Estimates, from a fitted model

# ML-estimated volume modulus [GPa]; ML-estimated highest phonon frequency [cm-1]; ML-estimated elastic modulus E [gigapascals]; ML-estimated shear modulus [GPa]; ML-estimated heat conductivity [W/mK]
InTi₂B, 120 650 183 73 30.4
Ru₄LaGe₁₂, 130 300 174 70 2.81
Hf₂Yb₂O₇, 190 750 253 100 2.67
Au₁₃N₂, 120 400 60 22 19.9
KFe₄Mo₁₂, 200 310 210 76 13.6
Y₅O₆, 130 490 177 69 18.4
CeHO, 90 990 128 50 3.99
YCu₃S₃, 78 330 89 34 1.33
Cs6Br4O, 15 220 17.9 6.7 0.480
MgRhZrC, 140 600 174 68 15.9
Fe₄ZrP₁₂, 160 510 294 130 8.4
La₁.₅Zr₁.₅O₄, 150 610 191 75 13.0
CoCl₂O₆, 23 1200 34.4 14 2.28
Al₀.₉₂Ga₀.₀₈Sn₁₂, 49 190 46.9 16 25.0
K₂SeF₆, 21 570 27.2 11 1.00
KSiBiH₂O₅, 42 2200 60 24 1.13
Al₀.₁In₀.₉PO₄, 90 1200 123 49 4.44
Au₄NdP₁₂, 90 490 112 44 2.83
HfSbS, 100 300 134 54 9.9
YWBi, 100 200 125 49 6.4
Au₂V₃Sm₃Cl₂O₁₄, 77 900 80 31 2.29
YAsSe₄, 39 290 44.7 18 1.56
Co₄ErP₂, 170 420 226 90 5.8
Zr₂Rh₀.₉Fe₀.₁, 120 210 53 18 7.0
Al₃S₄, 90 480 115 45 3.30
Al₂.₀₁SiO₄.₄₃F₁.₄₈H₀.₅₂, 150 1500 246 100 6.6
In₄Y₃NaS₆O₅, 90 550 87 34 2.18
C0.6Te0.4F4, 9 1400 14.5 5.8 0.97
Ti2SiC, 180 650 296 120 38.1
CuFe₃Nd₂O₈, 150 690 164 62 3.42
YC₁₂, 170 1700 302 130 59
CsAsGe₂O₆, 44 960 66 26 1.68